Estimates from a network trained on simulations for materials that may not exist (not calculations)

ML-r2SCAN, quasi-harmonic to first order gives vanadium cobalt boride (V2CoB3) in Cmcm an average linear CTE at 300 K (r2SCAN) of 6.1 10⁻⁶/K.

ML-r2SCAN, quasi-harmonic to first order gives titanium vanadium nitride (Ti2VN3) in P-3m1 an average linear CTE at 300 K (r2SCAN) of 7.0 10⁻⁶/K.

ML-r²SCAN gives yttrium zinc gallium germanide (Y3ZnGa3Ge2) in P-62m an average linear thermal expansion coefficient at 300 K of 15.3 10⁻⁶/K.

ML-r²SCAN gives Hf2ON2 in I4/mmm an average linear thermal expansion coefficient at 300 K of 0.8 10⁻⁶/K.

ML-r2SCAN, quasi-harmonic to first order gives HfMgZnIr4Ru2 in Aea2 an average linear CTE at 300 K (r2SCAN) of 7.9 10⁻⁶/K.

ML-r2SCAN, quasi-harmonic to first order predicts that the Mg-Au-Ni compound MgAuNi in Amm2 has an average linear CTE at 300 K (r2SCAN) of 14.6 10⁻⁶/K.

ML-r²SCAN gives Ca3HfTi6Zn3O20 in P2_1/m an average linear thermal expansion coefficient at 300 K of 8.0 10⁻⁶/K.

ML-r2SCAN, quasi-harmonic to first order gives Rb3La2YO6 in C2/m an average linear CTE at 300 K (r2SCAN) of 13.3 10⁻⁶/K.

ML-r2SCAN, quasi-harmonic to first order predicts that LiTi4C5 in I4/m has an average linear CTE at 300 K (r2SCAN) of 7.7 10⁻⁶/K.

ML-r2SCAN, quasi-harmonic to first order gives CsCu6P2 in P4/mmm an average linear CTE at 300 K (r2SCAN) of 20.7 10⁻⁶/K.

ML-r2SCAN, quasi-harmonic to first order gives Zr3Ba6Al2 in Im-3m an average linear CTE at 300 K (r2SCAN) of 16.7 10⁻⁶/K.

ML-r2SCAN, quasi-harmonic to first order gives zinc tin molybdenum phosphide (Zn3Sn8MoP4) in Pm an average linear CTE at 300 K (r2SCAN) of 9.3 10⁻⁶/K.